1. Mg6Nb2Se3N3F2 [P1, No. 1]: ML-HSE06 hybrid DFT estimated electronic band gap 0.39 eV
2. Ac5GeTe4 [I4/m], neutral Te vacancy, Te-rich: ML-r2SCAN+rVV10 ΔE_f 4.65 eV
3. CaZr0.5Ge0.5O3/LaScO3 grown on BaSnO3(001): an ML model of a dielectric-dependent hybrid+SOC (remark: this method failed a lab check) conduction band offset E_c(LaScO3) − E_c(CaZr0.5Ge0.5O3) 0.55 eV
4. InAl3O6 [Ibam], neutral O vacancy, O-rich: ML-r2SCAN meta-GGA ΔE_f 5.11 eV
5. Pd5Si2 [C2/c, No. 15], (010) slab: ML-DFT (PBEsol) γ_surf 1.62 J/m2
6. crystalline Al3Mo gate on amorphous Al2O3: ML-r2SCAN meta-GGA (remark: a learned potential made the glass; this method failed a lab check) effective workfunction Φ_eff 3.78 eV
7. melt-quenched amorphous Si23.2Y14.2O52.6N10: ML-r2SCAN meta-GGA (remark: a learned potential made the glass) energy of formation -2.93 eV per atom
8. CdS(000-1)–Ho interface: ML-r2SCAN meta-GGA interfacial energy γ -4.45 J/m2
9. Rh2InSe [Cmcm, No. 63], neutral In-site vacancy (VIn), In-rich limit: ML-r2SCAN+rVV10 ΔE_f 2.88 eV
10. I4/mmm Ba4As2O(001) grown on R-3m TlBiS2(0001): ML-r2SCAN+rVV10 (remark: this method failed a lab check) interfacial work of separation 0.67 J/m2
11. single-layer BiOBr on an In(001) electrode: ML-r2SCAN+rVV10 rigid work of separation 0.29 J/m2
12. KTa0.5Nb0.5O3/CaHfO3 on K0.5Na0.5NbO3(001): an ML model of a dielectric-dependent hybrid+SOC (remark: this method failed a lab check) conduction band offset E_c(CaHfO3) − E_c(KTa0.5Nb0.5O3) 3.15 eV
13. BaNi2F6 [Fm-3m, No. 225]: ML-HSE06 hybrid DFT estimated electronic band gap 6.25 eV
14. AgAuTeS3 [P21/m]: ML-HSE06 hybrid DFT optical dielectric constant 10.1
15. melt-quenched amorphous Si21.7Ca20O47.8N10.5: ML-r2SCAN+rVV10 (remark: a learned potential made the glass) formation energy E_f -2.86 eV per atom
16. VMo3P2 [Immm]: ML-r2SCAN meta-GGA bulk modulus B 244 GPa
17. Zr on amorphous Al2O3: ML-r2SCAN meta-GGA (remark: a learned potential made the glass; this method failed a lab check) effective workfunction Φ_eff 3.69 eV
18. amorphous Si64Sc23Ti13 oxynitride with 27% N: ML-r2SCAN meta-GGA (remark: a learned potential made the glass) energy of formation -2.54 eV per atom
19. CaP4 [P21/c, No. 14], S incorporated on the P sublattice (SP), at the defect's most favorable μ limit: ML-r2SCAN with HSE06 band edges (remark: further charges may be stable) formation energy with the Fermi level at midgap 1.97 eV
20. Hf2Au5Ga3Al20 [Cmmm, No. 65]: ML-r2SCAN meta-GGA enthalpy of formation -0.29 eV per atom
21. InSb [P42/mnm, No. 136], (201) slab: ML-r2SCAN+rVV10 γ_surf 0.46 J/m2
22. Y18In12Bi10Te5O30 [Ima2, No. 46]: ML-r2SCAN meta-GGA resistivity ρ at 300 K 41.9 uOhm cm
23. Nb(110) in contact with LaInO3(100) (orthorhombic perovskite type): ML-r2SCAN+rVV10 (remark: this method failed a lab check) interfacial work of separation 3.06 J/m2
24. K3AlSiP3 [P1, No. 1], for T = 300 K: ML-r2SCAN meta-GGA isotopically pure lattice thermal conductivity 1.24 W/m·K
25. Zr2Ga4C5 [R-3m, No. 166]: ML-r2SCAN meta-GGA G 122 GPa
26. SrRuIrP2 [I-4m2, No. 119]: ML-r2SCAN meta-GGA unscreened plasma frequency 3.81 eV
27. Al2CoLu2O7 [P-421m, No. 113], interstitial Al (Al_i) diffusion, ion charge: 2, path: the easiest: ML-r2SCAN+U on a learned potential's paths activation energy for migration 1.33 eV
28. C4H16I4N2O2Pb [P21/c, No. 14]: ML-HSE06 hybrid DFT estimated electronic band gap 2.60 eV
29. Hf14Sc3TlRh14Au7 [P4/mbm, No. 127], neutral Au-site vacancy (VAu), Au-rich limit: ML-r2SCAN+rVV10 ΔE_f 1.59 eV
30. amorphous B61S39 oxide: ML-r2SCAN with HSE06's shift (remark: a learned potential made the glass; this method failed a lab check) estimated Tauc band gap 7.11 eV
31. Ca6CPd2 [Fm-3m, No. 225], (331) slab: ML-r2SCAN meta-GGA work function φ 2.82 eV
32. melt-quenched amorphous Hf22Zr9.3Si2O66.7: ML-r2SCAN+rVV10 (remark: a learned potential made the glass) elastic modulus 142 GPa